Estimates, from a fitted model

# ML-estimated lattice parameter a [Å]; ML-estimated formation enthalpy [eV/atom]; ML-estimated Debye temperature θ_D [K]
NaSr3Mn3B3O9F4 (R3m), 8.55, -3.0, 420
Rb0.9Tl0.1Br (Fm-3m), 10.29, -1.9, 130
Sr6GaAs5 (P63/mcm), 9.91, -1.2, 244
NdBiGa (P-62m, No. 189), 6.49, -0.78, 202
LiErZnF₆ (P-31c, No. 163), 5.146, -3.5, 362
CaSi0.77Hf0.23F6 (R-3), 7.11, -3.9, 326
CdFePb (P-62m, No. 189), 5.802, 0.13, 179
Na₂Mg₃SnAs₄ (P-3m1, No. 164), 4.328, -0.60, 274